Estimates for ideal, clean interfaces

We ran ML-r2SCAN+rVV10 on Cu<sub>2</sub>SnTe<sub>3</sub> (101) on top of tantalum nitride (11-20) (P-6m2) and found that its work of separation per unit area is 1.97 J m⁻².